At the ML-r2SCAN+rVV10 level, the Mo(100)/ML SnSe junction shows a work of separation without relaxation of 4.35 J/m².